Approximate values from a learned model for possibly hypothetical materials (not calculations)

* O [P-1]: ML-r2SCAN and r2SCAN+rVV10 static dielectric constant ε$_{0}$ 5.5
* ordered FeSe$_{0.75}$S$_{0.25}$ [No. 6]: ML-r2SCAN and r2SCAN+rVV10 static dielectric constant ε$_{0}$ 14
* NiAl$_{2}$Te$_{4}$ [No. 70]: ML-r2SCAN static dielectric constant ε$_{0}$ 12
* Ge(SO3)2 [P21/c]: ML-r2SCAN static dielectric constant ε$_{0}$ 7
* Sr3PbZnO6 [C2/m]: ML-r2SCAN+U and HSE06 static dielectric constant ε$_{0}$ 18
* Li$_{2}$Cu$_{2}$IrO$_{6}$ [No. 14]: ML-r2SCAN static dielectric constant ε$_{0}$ 19
* sulfuric anhydride (SO$_{3}$) [No. 44]: ML-r2SCAN static dielectric constant ε$_{0}$ 4.2
* Ba$_{2}$NbN$_{3}$ [No. 15]: ML-r2SCAN static dielectric constant ε$_{0}$ 18